# Properties predicted by machine learning for known or invented materials (not simulated directly)

## HfTaCo3In in Cmc2_1, No. 36
ML-r2SCAN results
modulus of rigidity (G): 77 GPa

## crystalline Ag3Rh gate electrode on amorphous ZrO2, with 2 interfacial O atoms per nm²
ML-r2SCAN results
remark: a learned potential made the glass; this method failed a lab check
effective workfunction Φ_eff: 5.16 eV

## SrLiCaGe3 in Fmmm, No. 69
ML-r2SCAN results
bulk modulus B0: 46.1 GPa

## AgRhIr6 in P4/mmm, No. 123
ML-r2SCAN results
intraband plasma frequency: 6.12 eV